oxygen in ruthenium at 800 K was studied in ML-r²SCAN, where its segregation free energy at grain boundaries (ΔF_seg) equals -1.42 eV.

Y3LiTe4 (R-3m, rhombohedral) was studied in ML-r²SCAN+rVV10, where its G equals 26.2 GPa.